These calculated values have been blurred a little, so none is exact

zinc-blende GaAs in F-43m, nearest-neighbor pair of a Ga vacancy and As at a Ga site | approximate HSE06 (remark: As_Ga–v_Ga can rearrange into a lower defect) | -1/-2 level, VBM-referenced 1.52 eV
zinc-blende AlAs, Si replacing an Al atom paired with Te at an As site | approximate HSE06 | transition level above valence band (+2/0) 1.67 eV
diamond cubic Si in Fd-3m, 1NN complex of the C_Si substitutional defect with one C atom in place of a host Si atom | approximate HSE06 | energy of the 0/-1 transition above the valence band top 0.59 eV
hafnon, HfSiO4, F_O-Y_Hf pair | approximate HSE06 (remark: the host may rearrange around F_O–Y_Hf(-2)) | transition level above valence band (0/-2) 5.49 eV
ferroelectric orthorhombic HfO2, complex of magnesium at a hafnium site and titanium replacing a hafnium atom | approximate HSE06 (remark: Mg_Hf–Ti_Hf(-4) may not be converged) | thermodynamic charge transition level (-3/-4) from the valence band 5.54 eV
β-Ga2O3, Al_Ga-C_O complex | approximate HSE06 | E(-1/-2) − E_VBM 4.18 eV
alpha-Al2O3 in R-3c, Y_Al-V_O complex | approximate HSE06 (remark: a lower state of Y_Al–v_O(+3) may be missing) | transition level above valence band (+3/+2) 0.17 eV
wurtzite AlN, Li_Al-Mg_Al pair | approximate HSE06 | transition level above valence band (-1/-2) 1.9 eV